Estimated by a model fitted to DFT

| compound | method | remark | result |
|---|---|---|---|
| Fddd TiSi₂ (111) on P3̄m1 La₂O₂S (011̄1) | estimated r²SCAN+rVV10 | this method failed a lab check: work of separation | separation work 0.84 J/m^2 |
| P4̄3m Cu₃VS₄ (100) on Cmc2₁ K₂Se₃ (010) | estimated r²SCAN+rVV10 | - | separation work 0.93 J/m^2 |
| P-421c Pd4Se(110) on Fd-3m Si(110) | estimated r²SCAN+rVV10 | this method failed a lab check: work of separation | separation work 3.93 J/m^2 |
| P4/mmm FePt (001) on P4/mmm Sr₂Nb₅O₉ (001) | estimated r²SCAN+rVV10 | - | separation work 1.98 J/m^2 |
| I4/mmm HfH₂ (101) on Pnma BaH₂ (100) | estimated r²SCAN+rVV10 | this method failed a lab check: work of separation | separation work 1.21 J/m^2 |
| W(110) on VB(101) (CrB structure) | estimated r²SCAN+rVV10 | this method has passed no lab check, and failed one on pairs that react | ideal work of separation (W_sep) 4.97 J/m^2 |
| P3̄1m Ta₂N (0001) on I4/mmm MoSi₂ (110) | estimated r²SCAN+rVV10 | - | separation work 5.16 J/m^2 |
| Pm3̄m NdCd (100) on Pm3̄m CoGa (110) | estimated r²SCAN+rVV10 | - | separation work 2.86 J/m^2 |
| Pm3̄m CuAu₃ (111) on Fm3̄m CaSe (100) | estimated r²SCAN+rVV10 | this method failed a lab check: work of separation | separation work 0.88 J/m^2 |
| P6/mmm YB₂ (101̄0) on I4/mmm Gd₂BiO₂ (001) | estimated r²SCAN+rVV10 | - | separation work 3.14 J/m^2 |
| Fm3̄m CdF₂ (111) on Fd3̄m C (111) | estimated r²SCAN+rVV10 | - | separation work 0.96 J/m^2 |
| Im3̄m Mo (110) on P6₃mc CdS (101̄0) | estimated r²SCAN+rVV10 | this method failed a lab check: work of separation | separation work 2.05 J/m^2 |
| R-3 Pd20Te7(01-12) on Fm-3m Pd(100) | estimated r²SCAN+rVV10 | - | separation work 2.85 J/m^2 |
| Fm3̄m HoTe (100) on Pm3̄m Ca₃SnO (100) | estimated r²SCAN+rVV10 | this method failed a lab check: work of separation | separation work 0.84 J/m^2 |
| Pm3̄m LaSn₃ (110) on P4₂/n Nb₃Si (100) | estimated r²SCAN+rVV10 | - | separation work 2.72 J/m^2 |
| P6₃/mmc Ti₂InN (0001) on P4₂/n Zr₃Si (100) | estimated r²SCAN+rVV10 | - | separation work 3.68 J/m^2 |
| Pnnm CuSe₂ (010) on Fd3̄m Bi₂Ir₂O₇ (100) | estimated r²SCAN+rVV10 | - | separation work 0.7 J/m^2 |
| Cmcm NiB (010) on Pmn2₁ AgCu₂PS₄ (010) | estimated r²SCAN+rVV10 | this method failed a lab check: work of separation | separation work 1.21 J/m^2 |
| R3̄ ZnPtF₆ (011̄2) on I4/mmm K₂HgO₂ (110) | estimated r²SCAN+rVV10 | - | separation work 0.6 J/m^2 |
| Im-3m K(100) on Fm-3m SrTe(100) | estimated r²SCAN+rVV10 | this method failed a lab check: work of separation | separation work 0.25 J/m^2 |
| Fm3̄m NaI (110) on Cmm2 V₂MoO₈ (010) | estimated r²SCAN+rVV10 | - | separation work 0.44 J/m^2 |
| Fm3̄m CsF (100) on I4/mcm SrS₂ (001) | estimated r²SCAN+rVV10 | - | separation work 0.21 J/m^2 |
| film of Zr (0001) on CaWO₄ (112) | estimated r²SCAN+rVV10 | this method failed a lab check: a work of adhesion's change between two substrates | ideal work of separation (W_sep) 2.06 J/m^2 |
| Fm3̄m TiC (100) on F4̄3m CdS (100) | estimated r²SCAN+rVV10 | this method failed a lab check: work of separation | separation work 0.78 J/m^2 |